Rough figures, taken from calculations and perturbed at random

Calculations on a fluorine–aluminum defect pair (F_O–Al_Si) in HfSiO₄ (space group No. 141) with approximate hybrid DFT (HSE06) yield an association energy for (Al_Si–F_O)⁰ formed from Al_Si¹⁻ + F_O¹⁺ (positive means attraction) of 1.43 eV.

With approximate hybrid DFT (HSE06), we obtain for Nb on Hf's site next to Si on Hf's site in monoclinic HfO2 (space group P21/c) an association energy for (Nb_Hf–Si_Hf)⁰ formed from Nb_Hf⁰ + Si_Hf⁰ (positive means attraction) of 0.41 eV.

Calculations on a germanium–carbon defect pair (Ge_Si–C_O) in alpha-quartz SiO₂ (space group No. 154) with approximate hybrid DFT (HSE06) (remark: C_O–Ge_Si can rearrange into a lower defect) yield an association energy for neutral defects (positive means attraction) of 0.87 eV.

With approximate hybrid DFT (HSE06), we obtain for a vacancy–aluminum defect pair (V_O–Al_La) in A-type La₂O₃ an association energy for neutral defects (positive means attraction) of 0.18 eV.

With approximate hybrid DFT (HSE06), we obtain for a vacancy–zinc defect pair (V_Ga–Zn_Ga) in wurtzite GaN (remark: Zn_Ga–v_Ga can rearrange into a lower defect) an association energy for (Zn_Ga–V_Ga)¹⁻ formed from Zn_Ga¹⁻ + V_Ga⁰ (positive means attraction) of 0.01 eV.

With approximate hybrid DFT (HSE06), we obtain for a vacancy–gallium defect pair (V_Sn–Ga_Sn) in α-SnO (space group No. 129) an association energy for neutral defects (positive means attraction) of 0.92 eV.

With approximate hybrid DFT (HSE06), we obtain for a tungsten–nitrogen defect pair (W_In–N_O) in InGaZnO₄ (space group No. 10) (alloy with ordered site occupancy) an association energy for EF at the CBM (positive means attraction) of 1.11 eV.

With approximate hybrid DFT (HSE06), we obtain for a vacancy–vacancy defect pair (V_Sr–V_O) in tetragonal SrTiO₃ (remark: sensitive to the host's soft mode; the perfect host can distort, which the reference lacks) an association energy for EF at midgap (positive means attraction) of -0.19 eV.

With approximate hybrid DFT (HSE06), we obtain for an oxygen–oxygen defect pair (O_N–O_N) in beta-Si₃N₄ an association energy for (O_N–O_N)²⁺ formed from O_N¹⁺ + O_N¹⁺ (positive means attraction) of -0.32 eV.

Calculations on a vacancy–magnesium defect pair (V_Si–Mg_Si) in 4H-SiC (space group No. 186) with approximate hybrid DFT (HSE06) (remark: Mg_Si–v_Si(0) can rearrange into a lower defect; Mg_Si–v_Si can rearrange into a lower defect; v_Si can rearrange into a lower defect) yield an association energy for (Mg_Si–V_Si)⁰ formed from Mg_Si⁰ + V_Si⁰ (positive means attraction) of 1.28 eV.

Calculations on Sn on Ge's site next to a vacancy of Ge in zinc-blende SiGe (space group F-43m) (an ordered alloy) with approximate hybrid DFT (HSE06) (remark: Sn_Ge–v_Ge(0) can rearrange into a lower defect; Sn_Ge(0) can rearrange into a lower defect; v_Ge(0) can rearrange into a lower defect) yield an association energy for (Sn_Ge–V_Ge)⁰ formed from Sn_Ge⁰ + V_Ge⁰ (positive means attraction) of 0.15 eV.

With approximate hybrid DFT (HSE06), we obtain for an oxygen–oxygen defect pair (O_S–O_S) in 2H-WS₂ (space group No. 194) an association energy for neutral defects (positive means attraction) of 0.26 eV.

With approximate hybrid DFT (HSE06), we obtain for a fluorine–aluminum defect pair (F_O–Al_Ge) in rutile GeO₂ an association energy for (Al_Ge–F_O)⁰ formed from Al_Ge¹⁻ + F_O¹⁺ (positive means attraction) of 0.47 eV.

With approximate hybrid DFT (HSE06), we obtain for a scandium–boron defect pair (Sc_Mg–B_Mg) in B1 MgO (remark: B_Mg–Sc_Mg(-2) has rearranged away from the named sites; some electrons of B_Mg(-2) may be the host's own) an association energy for (B_Mg–Sc_Mg)²⁻ formed from B_Mg²⁻ + Sc_Mg⁰ (positive means attraction) of 2.06 eV.